A machine-learned model estimated all of the following values to approximate the stated functional; they are not calculations or measurements. Some random noise has been added.

The ML-predicted r2SCAN result for the separation energy per unit area (after relaxation, impurity kept on the side that minimizes the energy) of the Au(111)/RuO2(110) (rutile structure) boundary decorated with 0.40 ML of F (remark: not checked against measurements) is 0.7 J/m².
For TiAl(101) in contact with Hf-ended SrHfO3(101) (orthorhombic perovskite structure) across an interface containing O at 13.6 atoms per nm² (remark: not checked against measurements), the ML-predicted r2SCAN work of separation is 1.5 J/m2.
Density functional theory with ML-predicted HSE06 puts the association energy (energy released on pairing, with all species neutral) for an interstitial Ru atom and Ni on the Ce sublattice side by side in CeO2 at 2.9 eV.
Modelling the Cr interstitial as a nearest neighbour of substitutional N on the O site in bixbyite In2O3 with ML-predicted HSE06, one finds that the binding energy (drop in energy from two distant neutral defects to one neutral pair) is 3.2 eV.
In the ML-predicted HSE06 description of interstitial Al in the first coordination shell of interstitial S in Si, the binding energy (neutral pair relative to its separate neutral parts, positive if bound) is 1.3 eV.
The bulk-to-interface transfer energy (dopant energy at the best interface site minus that in the semiconductor) that ML-predicted r2SCAN assigns to Cl at an interstitial site at the boundary between Si(111) and a film of Mg (hcp) (remark: an idealized interface) is -5.3 eV.
